ML-r²SCAN+U predicts that Sr5NdAl3Ta3O18 (Imm2, No. 44) has a C12 of 103 GPa.

ML-r2SCAN predicts that Cu27Ag13 (P1, No. 1) has a C12 of 109 GPa.

ML-r2SCAN gives Ca3Co7Cu2 (R-3m) a C12 of 75 GPa.

ML-r²SCAN+U gives Ni(AlF4)F (C2/c, No. 15) a C12 of 43 GPa.